Q: What does ML-r²SCAN + spin-orbit coupling give for NaCa2Sc2F11 (Ima2)?
A: The conduction band spin splitting parameter αc is 0.0659 eV Å.

Task: estimate the ML-r²SCAN + spin-orbit coupling result for Rb2SrCeSe4 (P2/m).
Answer: conduction band spin splitting parameter αc 0.0000 eV Å

Task: estimate the ML-r²SCAN + spin-orbit coupling result for MoH13C13SBrO (Pc).
Answer: conduction band spin splitting parameter αc 0.0735 eV Å

Q: What does ML-r²SCAN + spin-orbit coupling give for GaO2 (P2/m)?
A: The conduction band spin splitting parameter αc is 0.0000 eV Å.

Task: estimate the ML-r²SCAN + spin-orbit coupling result for Tl2SiTe3 (C2/m).
Answer: conduction band spin splitting parameter αc 0.0000 eV Å

Task: estimate the ML-r²SCAN + spin-orbit coupling result for Li2HfS3 (C2/m).
Answer: conduction band spin splitting parameter αc 0.0000 eV Å

Task: estimate the ML-r²SCAN + spin-orbit coupling result for Na3InF6 (P21/c).
Answer: conduction band spin splitting parameter αc 0.0000 eV Å

Q: What does ML-r²SCAN + spin-orbit coupling give for KAcBe2H8 (P-3)?
A: The conduction band spin splitting parameter αc is 0.0000 eV Å.

Q: What does ML-r²SCAN + spin-orbit coupling give for InAl(BO3)2 (R-3)?
A: The conduction band spin splitting parameter αc is 0.0000 eV Å.

Q: What does ML-r²SCAN + spin-orbit coupling give for SrTiGa3N3O11 (P1)?
A: The conduction band spin splitting parameter αc is 0.0638 eV Å.

Q: What does ML-r²SCAN + spin-orbit coupling give for Be2GeO4 (Fddd)?
A: The conduction band spin splitting parameter αc is 0.0000 eV Å.

Task: estimate the ML-r²SCAN + spin-orbit coupling result for GaP2O6F (C2/c).
Answer: conduction band spin splitting parameter αc 0.0000 eV Å